Machine-learning estimates, not calculations

Formula & Theory & Remark & Interface separation energy [J/m2] \\
\hline
P-31m Ta$_{2}$N(10-10) covered by Fm-3m LaMg$_{3}$(110) & estimated r2SCAN+rVV10 & - & 2.94 \\
tetragonal AcOBr(001)/cubic K2PtCl6(100) interface & estimated r2SCAN+rVV10 & - & 0.22 \\
I41/amd NbBO4(110) on I4/mmm OsAl2(101) & estimated r2SCAN+rVV10 & - & 1.63 \\
P63/mcm Zr5Ge3(10-10) on Pnma YScO3(001) & estimated r2SCAN+rVV10 & this method failed a lab check: work of separation & 2.67 \\